K4PbF6 in R-3c, #167 by ML-r2SCAN meta-GGA => predicted gap slope with log volume -0.04 eV
HgAlGaTeS3 in P1, #1 by ML-r2SCAN+rVV10 => predicted gap slope with log volume -2.31 eV
CaTiVN5 in C2/c, #15 by ML-r2SCAN+U => predicted gap slope with log volume -0.03 eV
Ba2Sb2O2S3 in C2/m, #12 by ML-r2SCAN meta-GGA => predicted gap slope with log volume 1.35 eV